Estimates for ideal, clean interfaces

When the interface between V (110) and TaN (11−20) (ε-TaN structure) is calculated with ML-predicted r2SCAN+rVV10 (remark: this method has passed no lab check, and failed one on pairs that react), the interface separation energy is 4.7 J m-2.
When tetragonal Cu₂HgSiTe₄ (001) on a zinc-blende AlSb (100) substrate is calculated with ML-predicted r2SCAN+rVV10, the work of separation per unit area is 1.61 J m-2.
When the interface between La (001) and Mo₂C (101) (ζ-Fe2N structure) is calculated with ML-predicted r2SCAN+rVV10 (remark: this method has passed no lab check, and failed one on pairs that react), the interface separation energy is 3.3 J m-2.
We ran ML-predicted r2SCAN+rVV10 on trigonal Ti₆O (0001) on a cubic YPd₃ (111) substrate and found that its work of separation per unit area is 4.22 J m-2.
We ran ML-predicted r2SCAN+rVV10 on P63/mmc WS2(0001) on F-43m ZnSe(110) and found that its work of separation per unit area is 0.25 J m-2.
We ran ML-predicted r2SCAN+rVV10 on orthorhombic Y₄C₅ (010) on a rhombohedral SrSn₂As₂ (0001) substrate and found that its work of separation per unit area is 1.24 J m-2.
When fcc Co (111) on a cubic LaH₂ (111) substrate is calculated with ML-predicted r2SCAN+rVV10, the work of separation per unit area is 2.53 J m-2.
We ran ML-predicted r2SCAN+rVV10 on orthorhombic Ru₂Si (010) on a hexagonal WN (0001) substrate and found that its work of separation per unit area is 5.93 J m-2.
When orthorhombic CrB (010) on a monoclinic As₂S₃ (010) substrate is calculated with ML-predicted r2SCAN+rVV10 (remark: this method failed a lab check: work of separation), the work of separation per unit area is 2.71 J m-2.
When Pm-3m PrHg(110) on P6/mmm BaAg5(11-21) is calculated with ML-predicted r2SCAN+rVV10, the work of separation per unit area is 1.61 J m-2.
We ran ML-predicted r2SCAN+rVV10 on fcc Ag (100) on a perovskite PrScO₃ (101) substrate (remark: this method failed a lab check: work of separation) and found that its work of separation per unit area is 0.98 J m-2.
When pyrite-type PdSb₂ (110) on an orthorhombic Nb₃B₄ (001) substrate is calculated with ML-predicted r2SCAN+rVV10, the work of separation per unit area is 3.14 J m-2.
We ran ML-predicted r2SCAN+rVV10 on hexagonal AlB₂ (10-11) on a hexagonal CdSe (10-10) substrate (remark: this method failed a lab check: work of separation) and found that its work of separation per unit area is 0.81 J m-2.
When monoclinic TiO (20-1) on a β′-TaRu (110) substrate is calculated with ML-predicted r2SCAN+rVV10, the work of separation per unit area is 3.21 J m-2.
We ran ML-predicted r2SCAN+rVV10 on β′-NbRu (101) on a hexagonal TiSe (10-10) substrate and found that its work of separation per unit area is 2.53 J m-2.
We ran ML-predicted r2SCAN+rVV10 on Fd-3m YPt2(111) on Fm-3m Ca(100) and found that its work of separation per unit area is 2.5 J m-2.
We ran ML-predicted r2SCAN+rVV10 on tetragonal CoPt (001) on an orthorhombic Rh₂S₃ (100) substrate (remark: this method failed a lab check: work of separation) and found that its work of separation per unit area is 2.74 J m-2.
We ran ML-predicted r2SCAN+rVV10 on TiSi₂ (001) [Fddd] on a monoclinic MgV₂O₆ (001) substrate (remark: this method failed a lab check: work of separation) and found that its work of separation per unit area is 1.35 J m-2.
When the interface between Mg (0001) and ZnF₂ (100) (rutile structure) is calculated with ML-predicted r2SCAN+rVV10 (remark: this method has passed no lab check, and failed one on pairs that react), the interface separation energy is 1.3 J m-2.
We ran ML-predicted r2SCAN+rVV10 on cubic BaSe (100) on a tetragonal Zr₃GeO₈ (101) substrate and found that its work of separation per unit area is 1.16 J m-2.
When Al(111) on MgO(110) (rock salt structure) is calculated with ML-predicted r2SCAN+rVV10 (remark: this method failed a lab check: a work of adhesion's change between two substrates), the interface separation energy is 1.89 J m-2.
We ran ML-predicted r2SCAN+rVV10 on the interface between La (111) and ZrO₂ (001) (tetragonal zirconia structure) (remark: this method failed a lab check: a work of adhesion's change between two substrates) and found that its interface separation energy is 1.8 J m-2.
When β-Mo₂N (101) on an α2-Ti₃Al (0001) substrate is calculated with ML-predicted r2SCAN+rVV10, the work of separation per unit area is 4.46 J m-2.
We ran ML-predicted r2SCAN+rVV10 on orthorhombic ZrSi (111) on a rutile RuO₂ (110) substrate and found that its work of separation per unit area is 3.22 J m-2.